Learned estimates of DFT results for possibly hypothetical materials (not first-principles results)

With ML-r²SCAN with HSE06 band edges, we obtain for a hydrogen-on-carbon antisite in C6H14O9 [C2/c, monoclinic] (growth conditions most conducive to defect formation) (remark: further charges may be stable) a defect formation energy at mid-gap of 1.00 eV.